Machine-learning estimates, not calculations

With ML-HSE06, we obtain for substitutional strontium on the germanium sublattice beside substitutional barium on the germanium sublattice in diamond-cubic Ge a complex binding energy, Ba_Ge(0) + Sr_Ge(-1) → Ba_Ge–Sr_Ge(-1) of 1.85 eV.
With ML-HSE06, we obtain for the B_Al-Sn_Al complex in zinc-blende AlAs (F-43m) a binding energy with the Fermi level at the valence band's top of 0.07 eV.
Calculations on the K_Hf-Na_i pair in monoclinic HfO2 (P21/c) with surrogate HSE06 yield an association energy for K_Hf(-3) + Na_i(+1) → K_Hf–Na_i(-2) of 1.05 eV.
Calculations on P substituting for Si as a nearest neighbour of Fe at a site normally held by Si in zinc-blende SiGe (an ordered alloy) with ML-predicted HSE06 yield a reaction energy gain for Fe_Si(0) + P_Si(+1) → Fe_Si–P_Si(+1) of 0.09 eV.
With ML-HSE06, we obtain for Ca on Al's site next to La on Al's site in theta-Al2O3 a stabilization energy of the pair in Ca_Al(+1) + La_Al(+1) → Ca_Al–La_Al(+2) of 0.3 eV.
With ML-estimated HSE06, we obtain for the Te_Sb-Cr_i pair in zinc-blende GaSb a pair binding energy for a Fermi level at the conduction band's bottom of 0.25 eV.
Calculations on the 1NN complex of the Sc_Zr substitutional defect with Zn occupying one Hf site in HfZrO4 (Pc) (an ordered alloy) with ML-predicted HSE06 yield an energy released by the reaction Sc_Zr(0) + Zn_Hf(+1) → Sc_Zr–Zn_Hf(+1) of 0.78 eV.
Calculations on Pd on Si's site next to Zn on Si's site in c-Si with surrogate HSE06 yield an energy lowering upon pairing, Pd_Si(+1) + Zn_Si(-1) → Pd_Si–Zn_Si(0) of 1.93 eV.
Calculations on the As_O-H_i pair in rhombohedral perovskite LaAlO3 with ML-HSE06 yield a binding energy with pair and constituents neutral of 3.73 eV.
With surrogate HSE06, we obtain for the first-neighbour pair formed by B substituting for Si and the Cu-on-Hf substitution in HfSiO4 (I41/amd) an equilibrium binding energy at the conduction band's bottom of -0.83 eV.
With ML-HSE06, we obtain for a complex of Ni on the B site and a Si atom occupying a B site in cubic BAs (F-43m) a binding energy associated with Ni_B(-1) + Si_B(+1) → Ni_B–Si_B(0) of 0.4 eV.
Calculations on P occupying one O site next to the Ti_Ga substitutional defect in β-Ga2O3 with surrogate HSE06 yield a binding energy with the Fermi level at mid-gap of -0.36 eV.
With ML-predicted HSE06, we obtain for interstitial Li next to interstitial Li in wurtzite GaN (P63mc) a binding energy (positive if they attract) (Fermi level at mid-gap) of -0.29 eV.
With ML-HSE06, we obtain for the Nb_W-Nb_W pair in bulk 2H-WS2 a binding energy for Nb_W(-1) + Nb_W(-1) → Nb_W–Nb_W(-2) of -0.63 eV.
With surrogate HSE06, we obtain for Si on Ga's site next to interstitial Be in crystalline InGaZnO4, with Ga and Zn ordered in rows a binding energy (Fermi level at mid-gap) of -0.57 eV.
Calculations on Mg on Ge's site next to P on Ge's site in hexagonal GeO2 with ML-predicted HSE06 yield a defect-pair binding energy for Mg_Ge(+1) + P_Ge(+1) → Mg_Ge–P_Ge(+2) of 0.52 eV.
Calculations on a Ni_Cd substitution beside Mn in place of one Cd atom in cubic CdTe with ML-estimated HSE06 yield a binding energy (Fermi level at mid-gap) of 0.07 eV.
With ML-predicted HSE06, we obtain for a nearest-neighbor pair of a Na interstitial and Hf substituting for B in BN (F-43m) a charge-conserving binding energy for Hf_B(+1) + Na_i(+1) → Hf_B–Na_i(+2) of -0.33 eV.
Calculations on the P_N-Sb_Al pair in wurtzite AlN with estimated HSE06 yield an association energy for P_N(0) + Sb_Al(+2) → P_N–Sb_Al(+2) of 0.54 eV.
Calculations on the Hf_Zr substitutional defect next to substitutional Lu on the Zr site in monoclinic ZrO2 with ML-predicted HSE06 yield a binding energy (positive if they attract) (Hf_Zr(0) + Lu_Zr(-1) → Hf_Zr–Lu_Zr(-1)) of 0 eV.
With ML-HSE06, we obtain for Te substituting for O next to Ti replacing a Sn atom in litharge-type SnO a binding energy of the neutral pair of 0.19 eV.
Calculations on a nearest-neighbor pair of a Cr atom at an interstitial site and Ge at a Mg site in rock-salt MgO with ML-HSE06 yield a reaction energy gain for Ge_Mg(0) + Cr_i(+1) → Ge_Mg–Cr_i(+1) of 0.92 eV.
Calculations on substitutional Ni on the In site next to a single Cr interstitial in cubic In2O3 with surrogate HSE06 yield an energy lowering upon pairing, Ni_In(-1) + Cr_i(+2) → Ni_In–Cr_i(+1) of 1.55 eV.
Calculations on indium at a scandium site paired with magnesium at a scandium site in bixbyite Sc2O3 with ML-HSE06 yield an energy gain upon In_Sc(0) + Mg_Sc(0) → In_Sc–Mg_Sc(0) of 0.07 eV.
Calculations on one Sc atom in place of a host Zr atom adjacent to Li substituting for Zr in zircon, ZrSiO4 with surrogate HSE06 yield an equilibrium binding energy at the valence band's top of 0.33 eV.
With surrogate HSE06, we obtain for Ba occupying one La site with Ge on the La sublattice as its nearest neighbour in hexagonal La2O3 a binding energy in the neutral charge state of 3.85 eV.
With ML-DFT-HSE06, we obtain for the complex formed by a vanadium dopant on a Si site and interstitial Si in 4H-SiC an E<sub>bind</sub> for vanadium<sub>Si</sub><sup>-1</sup> + Si<sub>i</sub><sup>+1</sup> ⇌ (vanadium<sub>Si</sub>-Si<sub>i</sub>)<sup>0</sup> (positive means attraction) of 2.31 eV.
With ML-predicted HSE06, we obtain for Na on Zn's site next to Se on S's site in zinc-blende ZnS a neutral binding energy of 0.97 eV.
Calculations on Sn substituting for Ti beside a Si_O substitution in rutile TiO2 with surrogate HSE06 yield a pair binding energy (Si_O(+6) + Sn_Ti(0) → Si_O–Sn_Ti(+6)) of 0.13 eV.
Calculations on the nearest-neighbour configuration of Sn substituting for Ga and substitutional Mo on the Ga site in zinc-blende GaAs (F-43m) with estimated HSE06 yield an association energy for Mo_Ga(+1) + Sn_Ga(+1) → Mo_Ga–Sn_Ga(+2) of -0.19 eV.
Calculations on a single As atom replacing Ca next to an empty Ca lattice site in CaF2 (Fm-3m) with estimated HSE06 yield an association energy for As_Ca(+1) + v_Ca(-2) → As_Ca–v_Ca(-1) of 1.04 eV.
Calculations on Cd occupying one Si site paired with the P_O substitutional defect at nearest-neighbour distance in α-quartz SiO2 with estimated HSE06 yield a pair binding energy (Cd_Si(-2) + P_O(+1) → Cd_Si–P_O(-1)) of 3.59 eV.